Neural-network predictions for real and hypothetical materials (not first-principles results)

At the ML-r2SCAN + spin-orbit coupling level, CsKTl2Br8 (#82) shows a spin-splitting energy ΔE (CB) of 0.0 meV.

According to ML-r2SCAN + spin-orbit coupling, Bi3SCl7 (#65) has a spin-splitting energy ΔE (CB) of 0.0 meV.

According to ML-r2SCAN + spin-orbit coupling, KYMgF6 (#163) has a spin-splitting energy ΔE (CB) of 0.0 meV.

According to ML-r2SCAN + spin-orbit coupling, Na2SrAc2O6 (P-3c1) has a spin-splitting energy ΔE (CB) of 0.0 meV.